Surrogate-model predictions

ML-HSE06 run on gallium nitride (GaN), Ga monovacancy next to a substitutional Na impurity at the Ga site (remark: shallow levels aren't counted) finished: transition level above valence band (+1/0) = 0.9 eV
ML-HSE06 run on β-gallium oxide [C2/m], interstitial O next to a substitutional Nb impurity at the Ga site (remark: shallow levels aren't counted) finished: transition level above valence band (+2/0) = 2.14 eV
ML-predicted HSE06 run on cubic yttrium oxide [Ia-3], substitutional F impurity at the O site next to a substitutional Be impurity at the Y site (remark: shallow levels aren't counted) finished: transition level above valence band (+1/0) = 0.97 eV
ML-HSE06 run on zinc oxide (ZnO), interstitial Cu next to a substitutional N impurity at the O site (remark: shallow levels aren't counted) finished: transition level above valence band (+1/0) = 1.39 eV
ML-HSE06 run on hafnium oxide (HfO2) [Pca2_1], interstitial Ni next to interstitial H (remark: shallow levels aren't counted) finished: transition level above valence band (+2/+1) = 2.93 eV
ML-HSE06 run on sinoite (disilicon dinitride oxide), interstitial vanadium next to a substitutional Zn impurity at the Si site (remark: shallow levels aren't counted) finished: transition level above valence band (+2/+1) = 1.06 eV
ML-estimated HSE06 run on zircon-type hafnium silicate, Si-on-Hf antisite next to a substitutional Cl impurity at the O site (remark: shallow levels aren't counted) finished: transition level above valence band (-1/-3) = 6.65 eV
ML-estimated HSE06 run on cubic indium oxide, substitutional Te impurity at the O site next to a substitutional Li impurity at the In site (remark: shallow levels aren't counted) finished: transition level above valence band (0/-2) = 2.39 eV
surrogate HSE06 run on 4H-silicon carbide, C monovacancy next to a substitutional Cd impurity at the C site (remark: shallow levels aren't counted) finished: transition level above valence band (-1/-2) = 2.52 eV
ML-estimated HSE06 run on gallium arsenide (GaAs), substitutional Zr impurity at the Ga site next to a substitutional I impurity at the As site (remark: shallow levels aren't counted) finished: transition level above valence band (+3/+1) = 0.83 eV
surrogate HSE06 run on calcium fluoride (CaF2) [Fm-3m], interstitial C next to a substitutional Ti impurity at the Ca site (remark: shallow levels aren't counted) finished: transition level above valence band (+3/+2) = 3.18 eV
ML-estimated HSE06 run on alpha-quartz GeO2 [P3121], Ba on Ge's site next to N on O's site (remark: shallow levels aren't counted) finished: transition level above valence band (+2/+1) = 1.33 eV
ML-estimated HSE06 run on hexagonal lanthanum oxide, substitutional N impurity at the O site next to a substitutional B impurity at the La site (remark: shallow levels aren't counted) finished: transition level above valence band (+7/+5) = 0.59 eV
ML-estimated HSE06 run on θ-Al2O3 [C2/m], Ca on Al's site next to Nb on Al's site (remark: shallow levels aren't counted) finished: transition level above valence band (0/-1) = 4.84 eV
surrogate HSE06 run on c-boron nitride, substitutional Re impurity at the B site next to a substitutional Ba impurity at the B site (remark: shallow levels aren't counted) finished: transition level above valence band (+3/+2) = 0.11 eV
ML-estimated HSE06 run on aluminum nitride (AlN), substitutional Zn impurity at the Al site next to a substitutional W impurity at the Al site (remark: shallow levels aren't counted) finished: transition level above valence band (-1/-2) = 5.42 eV
ML-predicted HSE06 run on cubic Sc2O3 [Ia-3], Ca on Sc's site next to interstitial Cl (remark: shallow levels aren't counted) finished: transition level above valence band (0/-1) = 3.28 eV
estimated HSE06 run on 2H-WS2 [P63/mmc], Lu on W's site next to Zn on W's site (remark: shallow levels aren't counted) finished: transition level above valence band (0/-1) = 0.08 eV
ML-predicted HSE06 run on anatase titanium dioxide, substitutional Ga impurity at the Ti site next to a substitutional Br impurity at the O site (remark: shallow levels aren't counted) finished: transition level above valence band (+4/+2) = 0.69 eV
estimated HSE06 run on silicon (Si), interstitial K next to a substitutional P atom (remark: shallow levels aren't counted) finished: transition level above valence band (+2/0) = 0.88 eV
estimated HSE06 run on germanium (Ge), Bi–vacancy pair (remark: shallow levels aren't counted) finished: transition level above valence band (-1/-2) = 0.42 eV
ML-estimated HSE06 run on rutile tin dioxide [P4_2/mnm], substitutional Y impurity at the Sn site next to a substitutional I impurity at the O site (remark: shallow levels aren't counted) finished: transition level above valence band (+1/0) = 0.99 eV
ML-predicted HSE06 run on zinc-blende InP [F-43m], Ta on In's site next to interstitial H (remark: shallow levels aren't counted) finished: transition level above valence band (+3/+1) = 0.41 eV
surrogate HSE06 run on beta-Si3N4 [P63/m], C on N's site next to interstitial K (remark: shallow levels aren't counted) finished: transition level above valence band (+1/0) = 1.28 eV